- strontium thallium tungsten oxide Sr4Tl2W3O14 (Cm): ML-HSE06 hybrid DFT static dielectric constant 20
- SrMnSi2O6 (C2/c): ML-r2SCAN+U, with HSE06's ε∞ static dielectric constant 9
- mercury calcium zinc telluride Hg2Ca2ZnTe5 (I-4m2): ML-r2SCAN and r2SCAN+rVV10 static dielectric constant 14
- Li5Y4Ge4O16F (I-4): ML-r2SCAN meta-GGA static dielectric constant 11
- sodium beryllate (P21/c): ML-PBEsol+U static dielectric constant 7
- half-Heusler TmNiSb: ML-r2SCAN meta-GGA static dielectric constant 20
- lanthanum manganese zinc oxide La2MnZnO6 (C2/c): ML-r2SCAN+U, with HSE06's ε∞ static dielectric constant 29
- dibarium ferrite (Ima2): ML-r2SCAN+U, with HSE06's ε∞ static dielectric constant 20
- rubidium bismuth selenide RbBi5Se8 (F-43m): ML-r2SCAN and r2SCAN+rVV10 static dielectric constant 26
- gallium phosphate (C2/m): ML-r2SCAN meta-GGA static dielectric constant 9
- K3Li6TiB3Te2O15 (P1): ML-r2SCAN meta-GGA static dielectric constant 8
- Ba3SbN (C2/c): ML-r2SCAN meta-GGA static dielectric constant 30
- RbGdO2 (R-3c): ML-r2SCAN meta-GGA static dielectric constant 16
- RbK2Sc(PO4)2 (P-3m1): ML-r2SCAN meta-GGA static dielectric constant 10
- gold gallium fluoride AuGaF6 (P-1): ML-r2SCAN+U+rVV10 and HSE06 static dielectric constant 5.4
- BaNiO2 (Cmcm): ML-r2SCAN+U static dielectric constant 18
- calcium lead fluoride Ca2PbF6 (P-3m1): ML-r2SCAN and r2SCAN+rVV10 static dielectric constant 16
- Sr3Zn6Si4TeO20 (C2/m): ML-r2SCAN meta-GGA static dielectric constant 11
- MgCa3Cu2O6 (Cm): ML-r2SCAN and HSE06 static dielectric constant 14
- BeZnSi2P4 (I-4): ML-r2SCAN meta-GGA static dielectric constant 11
- LiBa2GaS4 (P21/m): ML-r2SCAN+U and PBEsol+U static dielectric constant 15
- potassium manganese oxide K2Mn3O7 (P-1): ML-PBEsol+U static dielectric constant 12
- Y2GeSe5 (Pnma): ML-r2SCAN meta-GGA static dielectric constant 18
- Li4Mg4Tl4Se3S9 (P21): ML-r2SCAN and r2SCAN+rVV10 static dielectric constant 10
- calcium bismuth telluride CaBi2Te4 (Cccm): ML-r2SCAN and r2SCAN+rVV10 static dielectric constant 56
- Ba2MgO2Cl2 (C2): ML-HSEsol static dielectric constant 13
- AsVF4 (C2/m): ML-r2SCAN and HSE06 static dielectric constant 8
- cerium niobium nitride CeNbN3 (P21/m): ML-r2SCAN meta-GGA static dielectric constant 40
- copper iron indium oxide CuFeIn2O5 (P-6m2): ML-r2SCAN+U and HSE06 static dielectric constant 11
- calcium cadmium oxide Ca5CdO6 (C2/m): ML-r2SCAN meta-GGA static dielectric constant 15
- Gd2Ge2O7 (P41212): ML-r2SCAN and HSE06 static dielectric constant 11
- Sr3NbV2O9 (P2): ML-r2SCAN+U and HSE06 static dielectric constant 42